Surrogate-model predictions

Pm-3m TiRe(111) on R-3m CdCl2(0001); ML-estimated r²SCAN+rVV10 (remark: this method failed a lab check: work of separation); work of separation: 0.6 J/m²
LuS(100) [Fm-3m]/TiSi2(010) [Cmcm] interface; ML-estimated r²SCAN+rVV10; work of separation: 2.1 J/m²
Cr5B3(001) [I4/mcm]/Mo3Ge(100) [Pm-3n] interface; ML-estimated r²SCAN+rVV10; work of separation: 5.3 J/m²
NbN(100) [Fm-3m]/ZrGeO4(001) [I4_1/a] interface; ML-estimated r²SCAN+rVV10 (remark: this method failed a lab check: work of separation); work of separation: 1.4 J/m²
Pm-3m HfIr3(100) on F-43m GaAs(100); ML-estimated r²SCAN+rVV10 (remark: this method failed a lab check: work of separation); work of separation: 4.1 J/m²
NdHg(100) [Pm-3m]/Ir2P(110) [Fm-3m] interface; ML-estimated r²SCAN+rVV10; work of separation: 3.8 J/m²
Al(110) [Fm-3m]/HfTe5(010) [Cmcm] interface; ML-estimated r²SCAN+rVV10; work of separation: 0.5 J/m²
P42/mnm MgSb2O6(100) on P-3m1 BaMg2Sb2(10-11); ML-estimated r²SCAN+rVV10; work of separation: 1 J/m²